# Machine-learning estimates (not first-principles results)

Pb<sub>0.5</sub>Ba<sub>0.5</sub>TiO<sub>3</sub>/AgSbO<sub>3</sub> heterojunction, pseudomorphic on LaAl<sub>0.75</sub>Lu<sub>0.25</sub>O<sub>3</sub>(001) | an ML model of a dielectric-dependent hybrid with spin–orbit coupling (remark: this method failed a lab check) | barrier height for holes going from Ba<sub>0.5</sub>Pb<sub>0.5</sub>TiO<sub>3</sub> to AgSbO<sub>3</sub> 0.45 eV
Bi<sub>0.5</sub>Y<sub>0.5</sub>InO<sub>3</sub>/SrZrO<sub>3</sub> heterojunction, pseudomorphic on Ba<sub>0.5</sub>Sr<sub>0.5</sub>Sn<sub>0.25</sub>Ge<sub>0.75</sub>O<sub>3</sub>(001) | an ML model of a dielectric-dependent hybrid with spin–orbit coupling (remark: this method failed a lab check) | barrier height for holes going from Y<sub>0.5</sub>Bi<sub>0.5</sub>InO<sub>3</sub> to SrZrO<sub>3</sub> 1.39 eV
β-In<sub>0.5</sub>Al<sub>1.5</sub>O<sub>3</sub>/β-Ga<sub>2</sub>O<sub>3</sub> heterojunction, pseudomorphic on β-In<sub>0.25</sub>Ga<sub>1.75</sub>O<sub>3</sub>(010) | an ML model of a dielectric-dependent hybrid with spin–orbit coupling (remark: this method failed a lab check) | barrier height for holes going from β-Al<sub>1.5</sub>In<sub>0.5</sub>O<sub>3</sub> to β-Ga<sub>2</sub>O<sub>3</sub> -0.26 eV
β-Al1.5Ga0.5O3/β-Ga2O3 on β-Al1.25In0.25Ga0.5O3(−201) | an ML model of a dielectric-dependent hybrid with spin–orbit coupling (remark: this method failed a lab check) | barrier height for holes going from β-Al<sub>1.5</sub>Ga<sub>0.5</sub>O<sub>3</sub> to β-Ga<sub>2</sub>O<sub>3</sub> -0.39 eV
SrGeO<sub>3</sub>/LaAlO<sub>3</sub> heterojunction, pseudomorphic on BaTiO<sub>3</sub>(001) | an ML model of a dielectric-dependent hybrid with spin–orbit coupling (remark: this method failed a lab check) | barrier height for holes going from SrGeO<sub>3</sub> to LaAlO<sub>3</sub> 0.03 eV
SrTiO<sub>3</sub>/Ag<sub>0.5</sub>Na<sub>0.5</sub>NbO<sub>3</sub> heterojunction, pseudomorphic on NdGaO<sub>3</sub>(001) | an ML model of a dielectric-dependent hybrid with spin–orbit coupling (remark: this method failed a lab check) | barrier height for holes going from SrTiO<sub>3</sub> to Na<sub>0.5</sub>Ag<sub>0.5</sub>NbO<sub>3</sub> -0.67 eV
β-Ga<sub>1.75</sub>Al<sub>0.25</sub>O<sub>3</sub>/β-Al<sub>0.25</sub>In<sub>0.5</sub>Ga<sub>1.25</sub>O<sub>3</sub> heterojunction, pseudomorphic on β-AlGaO<sub>3</sub>(010) | an ML model of a dielectric-dependent hybrid with spin–orbit coupling (remark: this method failed a lab check) | barrier height for holes going from β-Al<sub>0.25</sub>Ga<sub>1.75</sub>O<sub>3</sub> to β-Al<sub>0.25</sub>In<sub>0.5</sub>Ga<sub>1.25</sub>O<sub>3</sub> -0.18 eV
β-Ga<sub>1.25</sub>Al<sub>0.75</sub>O<sub>3</sub>/β-AlGaO<sub>3</sub> heterojunction, pseudomorphic on β-In<sub>0.25</sub>Ga<sub>1.75</sub>O<sub>3</sub>(001) | an ML model of a dielectric-dependent hybrid with spin–orbit coupling (remark: this method failed a lab check) | barrier height for holes going from β-Al<sub>0.75</sub>Ga<sub>1.25</sub>O<sub>3</sub> to β-AlGaO<sub>3</sub> 0.07 eV
β-In<sub>0.5</sub>Al<sub>0.5</sub>GaO<sub>3</sub>/β-Ga<sub>1.75</sub>Al<sub>0.25</sub>O<sub>3</sub> heterojunction, pseudomorphic on β-AlGaO<sub>3</sub>(010) | an ML model of a dielectric-dependent hybrid with spin–orbit coupling (remark: this method failed a lab check) | barrier height for holes going from β-Al<sub>0.5</sub>In<sub>0.5</sub>GaO<sub>3</sub> to β-Al<sub>0.25</sub>Ga<sub>1.75</sub>O<sub>3</sub> 0.27 eV
SrGe<sub>0.5</sub>Hf<sub>0.5</sub>O<sub>3</sub>/NaSbO<sub>3</sub> heterojunction, pseudomorphic on CaZr<sub>0.5</sub>Ti<sub>0.5</sub>O<sub>3</sub>(001) | an ML model of a dielectric-dependent hybrid with spin–orbit coupling (remark: this method failed a lab check) | barrier height for holes going from SrHf<sub>0.5</sub>Ge<sub>0.5</sub>O<sub>3</sub> to NaSbO<sub>3</sub> 0.37 eV
BiGaO<sub>3</sub>/PbGe<sub>0.5</sub>Hf<sub>0.5</sub>O<sub>3</sub> heterojunction, pseudomorphic on Sr<sub>0.5</sub>Pb<sub>0.5</sub>ZrO<sub>3</sub>(001) | an ML model of a dielectric-dependent hybrid with spin–orbit coupling (remark: this method failed a lab check) | barrier height for holes going from BiGaO<sub>3</sub> to PbHf<sub>0.5</sub>Ge<sub>0.5</sub>O<sub>3</sub> 0.07 eV
β-Al<sub>1.25</sub>In<sub>0.25</sub>Ga<sub>0.5</sub>O<sub>3</sub>/β-In<sub>0.5</sub>Al<sub>1.5</sub>O<sub>3</sub> heterojunction, pseudomorphic on β-Ga<sub>2</sub>O<sub>3</sub>(010) | an ML model of a dielectric-dependent hybrid with spin–orbit coupling (remark: this method failed a lab check) | barrier height for holes going from β-Al<sub>1.25</sub>In<sub>0.25</sub>Ga<sub>0.5</sub>O<sub>3</sub> to β-Al<sub>1.5</sub>In<sub>0.5</sub>O<sub>3</sub> 0.09 eV
KSb<sub>0.5</sub>Ta<sub>0.5</sub>O<sub>3</sub>/Sr<sub>0.5</sub>Pb<sub>0.5</sub>Sn<sub>0.5</sub>Ge<sub>0.5</sub>O<sub>3</sub> heterojunction, pseudomorphic on SrSn<sub>0.25</sub>Ti<sub>0.75</sub>O<sub>3</sub>(001) | an ML model of a dielectric-dependent hybrid with spin–orbit coupling (remark: this method failed a lab check) | barrier height for holes going from KTa<sub>0.5</sub>Sb<sub>0.5</sub>O<sub>3</sub> to Sr<sub>0.5</sub>Pb<sub>0.5</sub>Sn<sub>0.5</sub>Ge<sub>0.5</sub>O<sub>3</sub> -1.13 eV
β-Al1.5In0.5O3/β-Al0.75In0.5Ga0.75O3 on β-In0.25Ga1.75O3(−201) | an ML model of a dielectric-dependent hybrid with spin–orbit coupling (remark: this method failed a lab check) | barrier height for holes going from β-Al<sub>1.5</sub>In<sub>0.5</sub>O<sub>3</sub> to β-Al<sub>0.75</sub>In<sub>0.5</sub>Ga<sub>0.75</sub>O<sub>3</sub> -0.35 eV
KNbO<sub>3</sub>/BaGe<sub>0.75</sub>Hf<sub>0.25</sub>O<sub>3</sub> heterojunction, pseudomorphic on SmScO<sub>3</sub>(001) | an ML model of a dielectric-dependent hybrid with spin–orbit coupling (remark: this method failed a lab check) | barrier height for holes going from KNbO<sub>3</sub> to BaHf<sub>0.25</sub>Ge<sub>0.75</sub>O<sub>3</sub> 0.09 eV
CaZrO<sub>3</sub>/KTaO<sub>3</sub> heterojunction, pseudomorphic on Ba<sub>0.5</sub>Sr<sub>0.5</sub>TiO<sub>3</sub>(001) | an ML model of a dielectric-dependent hybrid with spin–orbit coupling (remark: this method failed a lab check) | barrier height for holes going from CaZrO<sub>3</sub> to KTaO<sub>3</sub> -0.20 eV
Pb<sub>0.5</sub>Ba<sub>0.5</sub>HfO<sub>3</sub>/LaScO<sub>3</sub> heterojunction, pseudomorphic on Ba<sub>0.5</sub>Sr<sub>0.5</sub>Zr<sub>0.25</sub>Sn<sub>0.75</sub>O<sub>3</sub>(001) | an ML model of a dielectric-dependent hybrid with spin–orbit coupling (remark: this method failed a lab check) | barrier height for holes going from Ba<sub>0.5</sub>Pb<sub>0.5</sub>HfO<sub>3</sub> to LaScO<sub>3</sub> 0.43 eV
LaAlO<sub>3</sub>/NaSbO<sub>3</sub> heterojunction, pseudomorphic on LaAl<sub>0.5</sub>Ga<sub>0.5</sub>O<sub>3</sub>(001) | an ML model of a dielectric-dependent hybrid with spin–orbit coupling (remark: this method failed a lab check) | barrier height for holes going from LaAlO<sub>3</sub> to NaSbO<sub>3</sub> 0.84 eV
β-Ga<sub>2</sub>O<sub>3</sub>/β-Al<sub>1.25</sub>In<sub>0.5</sub>Ga<sub>0.25</sub>O<sub>3</sub> heterojunction, pseudomorphic on β-Al<sub>1.25</sub>Ga<sub>0.75</sub>O<sub>3</sub>(010) | an ML model of a dielectric-dependent hybrid with spin–orbit coupling (remark: this method failed a lab check) | barrier height for holes going from β-Ga<sub>2</sub>O<sub>3</sub> to β-Al<sub>1.25</sub>In<sub>0.5</sub>Ga<sub>0.25</sub>O<sub>3</sub> 0.08 eV
LaScO<sub>3</sub>/KTaO<sub>3</sub> heterojunction, pseudomorphic on La<sub>0.5</sub>Bi<sub>0.5</sub>LuO<sub>3</sub>(001) | an ML model of a dielectric-dependent hybrid with spin–orbit coupling (remark: this method failed a lab check) | barrier height for holes going from LaScO<sub>3</sub> to KTaO<sub>3</sub> -0.12 eV
PbSnO<sub>3</sub>/LaScO<sub>3</sub> heterojunction, pseudomorphic on KNbO<sub>3</sub>(001) | an ML model of a dielectric-dependent hybrid with spin–orbit coupling (remark: this method failed a lab check) | barrier height for holes going from PbSnO<sub>3</sub> to LaScO<sub>3</sub> 0.46 eV
β-Al1.25In0.5Ga0.25O3/β-Al1.5In0.5O3 on β-Al0.25Ga1.75O3(010) | an ML model of a dielectric-dependent hybrid with spin–orbit coupling (remark: this method failed a lab check) | barrier height for holes going from β-Al<sub>1.25</sub>In<sub>0.5</sub>Ga<sub>0.25</sub>O<sub>3</sub> to β-Al<sub>1.5</sub>In<sub>0.5</sub>O<sub>3</sub> 0.10 eV
Ba<sub>0.5</sub>Sr<sub>0.5</sub>Zr<sub>0.75</sub>Ti<sub>0.25</sub>O<sub>3</sub>/PbSn<sub>0.5</sub>Zr<sub>0.5</sub>O<sub>3</sub> heterojunction, pseudomorphic on PbZr<sub>0.5</sub>Sn<sub>0.5</sub>O<sub>3</sub>(001) | an ML model of a dielectric-dependent hybrid with spin–orbit coupling (remark: this method failed a lab check) | barrier height for holes going from Ba<sub>0.5</sub>Sr<sub>0.5</sub>Zr<sub>0.75</sub>Ti<sub>0.25</sub>O<sub>3</sub> to PbZr<sub>0.5</sub>Sn<sub>0.5</sub>O<sub>3</sub> -0.85 eV
PbTi<sub>0.75</sub>Zr<sub>0.25</sub>O<sub>3</sub>/KNbO<sub>3</sub> heterojunction, pseudomorphic on BaHf<sub>0.75</sub>Sn<sub>0.25</sub>O<sub>3</sub>(001) | an ML model of a dielectric-dependent hybrid with spin–orbit coupling (remark: this method failed a lab check) | barrier height for holes going from PbZr<sub>0.25</sub>Ti<sub>0.75</sub>O<sub>3</sub> to KNbO<sub>3</sub> 0.49 eV
La0.5Bi0.5InO3/BiScO3 on SrHf0.75Ti0.25O3(001) | an ML model of a dielectric-dependent hybrid with spin–orbit coupling (remark: this method failed a lab check) | barrier height for holes going from La<sub>0.5</sub>Bi<sub>0.5</sub>InO<sub>3</sub> to BiScO<sub>3</sub> -0.07 eV
β-In<sub>0.5</sub>Al<sub>0.5</sub>GaO<sub>3</sub>/β-Al<sub>0.25</sub>In<sub>0.25</sub>Ga<sub>1.5</sub>O<sub>3</sub> heterojunction, pseudomorphic on β-In<sub>0.25</sub>Ga<sub>1.75</sub>O<sub>3</sub>(010) | an ML model of a dielectric-dependent hybrid with spin–orbit coupling (remark: this method failed a lab check) | barrier height for holes going from β-Al<sub>0.5</sub>In<sub>0.5</sub>GaO<sub>3</sub> to β-Al<sub>0.25</sub>In<sub>0.25</sub>Ga<sub>1.5</sub>O<sub>3</sub> 0.16 eV
β-Al0.75Ga1.25O3/β-Al0.5In0.25Ga1.25O3 on β-Al1.25In0.5Ga0.25O3(001) | an ML model of a dielectric-dependent hybrid with spin–orbit coupling (remark: this method failed a lab check) | barrier height for holes going from β-Al<sub>0.75</sub>Ga<sub>1.25</sub>O<sub>3</sub> to β-Al<sub>0.5</sub>In<sub>0.25</sub>Ga<sub>1.25</sub>O<sub>3</sub> -0.09 eV
K<sub>0.5</sub>Ag<sub>0.5</sub>Ta<sub>0.75</sub>Nb<sub>0.25</sub>O<sub>3</sub>/SrHf<sub>0.75</sub>Zr<sub>0.25</sub>O<sub>3</sub> heterojunction, pseudomorphic on LaInO<sub>3</sub>(001) | an ML model of a dielectric-dependent hybrid with spin–orbit coupling (remark: this method failed a lab check) | barrier height for holes going from K<sub>0.5</sub>Ag<sub>0.5</sub>Ta<sub>0.75</sub>Nb<sub>0.25</sub>O<sub>3</sub> to SrZr<sub>0.25</sub>Hf<sub>0.75</sub>O<sub>3</sub> 0.72 eV
KTa0.75Sb0.25O3/Ba0.5Pb0.5TiO3 on SrTiO3(001) | an ML model of a dielectric-dependent hybrid with spin–orbit coupling (remark: this method failed a lab check) | barrier height for holes going from KTa<sub>0.75</sub>Sb<sub>0.25</sub>O<sub>3</sub> to Ba<sub>0.5</sub>Pb<sub>0.5</sub>TiO<sub>3</sub> -1.52 eV
β-In<sub>2</sub>O<sub>3</sub>/β-In<sub>0.25</sub>Al<sub>0.75</sub>GaO<sub>3</sub> heterojunction, pseudomorphic on β-Al<sub>0.75</sub>Ga<sub>1.25</sub>O<sub>3</sub>(−201) | an ML model of a dielectric-dependent hybrid with spin–orbit coupling (remark: this method failed a lab check) | barrier height for holes going from β-In<sub>2</sub>O<sub>3</sub> to β-Al<sub>0.75</sub>In<sub>0.25</sub>GaO<sub>3</sub> 0.63 eV
YScO<sub>3</sub>/PbTiO<sub>3</sub> heterojunction, pseudomorphic on PrScO<sub>3</sub>(001) | an ML model of a dielectric-dependent hybrid with spin–orbit coupling (remark: this method failed a lab check) | barrier height for holes going from YScO<sub>3</sub> to PbTiO<sub>3</sub> -1.11 eV
β-Al0.25Ga1.75O3/β-Al0.75In0.5Ga0.75O3 on β-Al1.25In0.5Ga0.25O3(−201) | an ML model of a dielectric-dependent hybrid with spin–orbit coupling (remark: this method failed a lab check) | barrier height for holes going from β-Al<sub>0.25</sub>Ga<sub>1.75</sub>O<sub>3</sub> to β-Al<sub>0.75</sub>In<sub>0.5</sub>Ga<sub>0.75</sub>O<sub>3</sub> -0.26 eV